* interface between Pd<sub>5</sub>B<sub>2</sub> and germanium(001): ML-r2SCAN with HSE06 band edges (remark: this method failed a lab check) φ<sub>Bn</sub> 0.62 eV
* interface between lutetium monosilicide and zinc selenide (001): ML-r2SCAN with HSE06 band edges (remark: this method failed a lab check) φ<sub>Bn</sub> 0.65 eV
* interface between zirconium disilicide and AlGaN<sub>2</sub>(0001): ML-r2SCAN with HSE06 band edges (remark: this method failed a lab check) φ<sub>Bn</sub> 1.11 eV
* interface between MoNi<sub>3</sub> and 3C-SiC(110): ML-r2SCAN with HSE06 band edges (remark: this method failed a lab check) φ<sub>Bn</sub> 0.64 eV
* interface between Ti<sub>4</sub>P<sub>3</sub> and β-Ga<sub>2</sub>O<sub>3</sub>(100): ML-r2SCAN with HSE06 band edges (remark: this method failed a lab check) φ<sub>Bn</sub> 0.13 eV
* interface between ZrZn and germanium(110): ML-r2SCAN with HSE06 band edges (remark: this method failed a lab check) φ<sub>Bn</sub> 0.50 eV
* WB on GaP(001): ML-r2SCAN with HSE06 band edges (remark: this method failed a lab check) φ<sub>Bn</sub> 1.21 eV
* interface between PdCu and 6H-SiC(000-1): ML-r2SCAN with HSE06 band edges (remark: this method failed a lab check) φ<sub>Bn</sub> 1.06 eV
* PdH on O-terminated diamond(001): ML-r2SCAN with HSE06 band edges (remark: this method failed a lab check) φ<sub>Bn</sub> 3.28 eV
* interface between WNi<sub>4</sub> and germanium(110): ML-r2SCAN with HSE06 band edges (remark: this method failed a lab check) φ<sub>Bn</sub> 0.58 eV
* interface between palladium diarsenide and germanium(111): ML-r2SCAN with HSE06 band edges (remark: this method failed a lab check) φ<sub>Bn</sub> 0.63 eV
* ScPd on ZnO(000-1): ML-r2SCAN with HSE06 band edges (remark: this method failed a lab check) φ<sub>Bn</sub> -0.04 eV
* TiFe2 on Ge(001): ML-r2SCAN with HSE06 band edges (remark: this method failed a lab check) φ<sub>Bn</sub> 0.43 eV
* interface between dirhodium phosphide and AlGaAs<sub>2</sub>(001): ML-r2SCAN with HSE06 band edges (remark: this method failed a lab check) φ<sub>Bn</sub> 0.92 eV
* interface between molybdenum disilicide and H-terminated diamond(001): ML-r2SCAN with HSE06 band edges (remark: this method failed a lab check) φ<sub>Bn</sub> 4.91 eV
* interface between Ta<sub>2</sub>Ni and zinc selenide (110): ML-r2SCAN with HSE06 band edges (remark: this method failed a lab check) φ<sub>Bn</sub> 0.72 eV